ML estimates for possibly hypothetical materials (not simulated directly).

formula & space group & theory & mean electron effective mass [electron masses] \\
\hline
Ta3CuAg4S8 & I-42m & ML-r2SCAN meta-GGA & 1.2 \\
Cs3HBr2 & P-3m1 & ML-r2SCAN+rVV10 & 0.6 \\